| Formula | Symmetry | Functional | Optical absorption per unit volume of a small spherical particle in water between 700 and 1350 nm [μm²/μm³] |
|---|---|---|---|
| Al3CeGa | I4mm, No. 107 | ML-r2SCAN meta-GGA | 4.54 |